Values estimated by a neural network for materials that may not exist (not simulated directly):

Si-Sr-Ta-O glass (cation ratio Si:Sr:Ta = 75:21:4); an ML model of a learned potential; density (d): 2.96 g cm⁻³
SrZnAsF (space group P4/nmm, #129), hydrogen interstitial defect, under the most favorable growth conditions for the defect; ML-r2SCAN with HSE06 band edges (remark: further charges may be stable); defect formation energy at mid-gap: 1.93 eV
Cs2NaAg3C6 (space group P21, #4); ML-DD-r2SCANH; estimated bandgap: 3.77 eV
HfTiO4 (hafnium titanate) (space group P21212, #18), hydrogen interstitial defect; an ML model of the study of a defect (r2SCAN, against HSE06's band edges, with one trapped carrier's self-interaction removed) (remark: further charges may be stable); ΔHf of the defect at EF = E_VBM + Eg/2 in its most favorable growth limit: -0.19 eV
NbPd2Cu2 (space group C2/m), (001) surface; ML-RPBE; RPBE-calculated adsorption energy E_ads for CO: -0.92 eV
IrPSe(110) slab (space group Pmn21, #31); ML-r2SCAN; OH adsorption energy (r2SCAN): -0.36 eV
Pt3Sn(111) on LiCl(001) (rock salt structure); ML-r2SCAN+rVV10 with HSE06 band edges; n-type Schottky barrier height: 4.60 eV
Be2SeS (space group R3m, #160); ML-r2SCAN; static k value: 7.2
HfCrCo2Ni2Ge4 (space group Cmm2, #35); ML-r2SCAN; bulk modulus: 149 GPa
two-layer W3IrSe8; ML-r2SCAN+rVV10 (remark: this method failed a lab check); energy per unit area required to separate the layers: 0.363 J/m^2
LaFe4Au3O12 (space group Im-3, #204); ML-r2SCAN+U; average electron effective mass: 6.6 m0
Ba0.5Ca0.5Zr0.25Sn0.75O3/YAlO3 on LaGaO3(001); an ML model of a dielectric-dependent hybrid with spin–orbit coupling (remark: this method failed a lab check); conduction band offset of YAlO3 with respect to Ba0.5Ca0.5Zr0.25Sn0.75O3: 2.08 eV